Predictions of a model fitted to DFT for materials that may not exist

* non-crystalline Ga₉Ge₄Te₆₃Se₂₄: an ML model of a learned potential ρ_mass 5.29 g cm⁻³
* non-crystalline Te₀.₇₆Sc₀.₂La₀.₀₄O₁.₀₄N₀.₅₆: an ML model of a learned potential ρ_mass 4.72 g cm⁻³
* amorphous Se72Al28 oxide: an ML model of a learned potential ρ_mass 3.41 g cm⁻³
* non-crystalline 90.7TeO₂-5.5Y₂O₃-3.8La₂O₃ (mol%): an ML model of a learned potential ρ_mass 4.82 g cm⁻³
* non-crystalline Si₀.₅₆La₀.₄₄O₁.₁₀₄N₀.₄₅₁: an ML model of a learned potential ρ_mass 4.60 g cm⁻³
* non-crystalline As₄₀Se₈S₅₂: an ML model of a learned potential ρ_mass 3.14 g cm⁻³
* non-crystalline Sb₁₇As₂₄Al₁₈S₄₁: an ML model of a learned potential ρ_mass 3.75 g cm⁻³
* non-crystalline Si₀.₅₆Sr₀.₃₄Ti₀.₁O₁.₂₀₇N₀.₃₀₂: an ML model of a learned potential ρ_mass 3.38 g cm⁻³
* non-crystalline 67.7SiO₂-31.3TiO₂-1Y₂O₃ (mol%): an ML model of a learned potential ρ_mass 2.62 g cm⁻³
* non-crystalline As₁₂Te₉Se₇₉: an ML model of a learned potential ρ_mass 4.33 g cm⁻³
* amorphous Si59Sr41 oxynitride with 19% N: an ML model of a learned potential ρ_mass 3.45 g cm⁻³
* non-crystalline Si₂₆S₃₂Se₄₂: an ML model of a learned potential ρ_mass 2.55 g cm⁻³
* amorphous Ge36Sb11Se53: an ML model of a learned potential ρ_mass 4.75 g cm⁻³
* amorphous Si85La15 oxynitride with 22% N: an ML model of a learned potential ρ_mass 3.13 g cm⁻³
* amorphous Ge72Sr21Ta7 oxide: an ML model of a learned potential ρ_mass 4.05 g cm⁻³
* non-crystalline 84.4SiO₂-9.2Ta₂O₅-6.4La₂O₃ (mol%): an ML model of a learned potential ρ_mass 3.43 g cm⁻³
* non-crystalline Al₀.₅₄Si₀.₃₃Y₀.₁₃O₀.₈₃₃N₀.₅₅₅: an ML model of a learned potential ρ_mass 3.29 g cm⁻³
* non-crystalline Bi₁₂Ge₁₃Se₇₅: an ML model of a learned potential ρ_mass 4.46 g cm⁻³
* amorphous Si53Al38Ti9 oxynitride with 10% N: an ML model of a learned potential ρ_mass 2.58 g cm⁻³
* amorphous Sc63Ga37 oxide: an ML model of a learned potential ρ_mass 4.06 g cm⁻³
* amorphous Al81As8Y7Ta4 oxide: an ML model of a learned potential ρ_mass 3.53 g cm⁻³
* non-crystalline Sb₃₃Se₁₁Si₅Te₅₁: an ML model of a learned potential ρ_mass 5.55 g cm⁻³
* non-crystalline Si₀.₆₆Ta₀.₃₄O₁.₀₈₅N₀.₇₂₃: an ML model of a learned potential ρ_mass 4.59 g cm⁻³
* non-crystalline Sb₂₀As₈Si₁₁Te₆₁: an ML model of a learned potential ρ_mass 5.34 g cm⁻³
* non-crystalline As₂₂Se₇₈: an ML model of a learned potential ρ_mass 4.18 g cm⁻³
* non-crystalline Si₃₃Ge₅Te₆₂: an ML model of a learned potential ρ_mass 4.25 g cm⁻³
* non-crystalline 50SiO₂-30TiO₂-20MgO (mol%): an ML model of a learned potential ρ_mass 2.85 g cm⁻³
* amorphous Ga54Sc46 oxide: an ML model of a learned potential ρ_mass 4.14 g cm⁻³
* amorphous La59As41 oxynitride with 29% N: an ML model of a learned potential ρ_mass 5.51 g cm⁻³
* non-crystalline 28.2Ta₂O₅-55.1MgO-16.7SiO₂ (mol%): an ML model of a learned potential ρ_mass 5.45 g cm⁻³
* non-crystalline 61SiO₂-39SrO (mol%): an ML model of a learned potential ρ_mass 3.24 g cm⁻³
* amorphous Si68La32 oxide: an ML model of a learned potential ρ_mass 3.63 g cm⁻³